Every entry in this file is a machine-learned estimate of what the listed functional would return, not a calculated or measured result. Some random noise has been added.

If you need the work of separation after relaxation for the Sr (001)/Ti-ended Mn5Si3-type Ti5Si3 (0001) interface after the addition of 1.38 ML of fluorine (remark: this method has passed no lab check, and failed one on pairs that react), ML-estimated r²SCAN+rVV10 gives 1.6 J m⁻².
Result for the Pt (001)-on-monoclinic tungsten trioxide-type WO3 (010) interface carrying 1/4 ML of nitrogen (remark: not checked against measurements), ML-estimated r2SCAN level, film-substrate work of separation (including relaxation, with the impurity remaining on the surface where it is more stable): about 0.1 J m⁻².
This section concerns rhombohedral MoB2-type MoB2 (10-14) covered first with 8.6e14 atoms/cm² of phosphorus and then with AgMg (110) (remark: this method has passed no lab check, and failed one on pairs that react), whose work of separation in ML-estimated r²SCAN+rVV10 is 1.7 J m⁻².
As for an overlayer of TiN (001) on molybdenum disilicide-type WSi2 (001) with nitrogen at 14.6 atoms per nm² at the buried interface (remark: this method has passed no lab check, and failed one on pairs that react), the impurity-modified work of separation with ML-estimated r²SCAN+rVV10 comes out at 1.5 J m⁻².
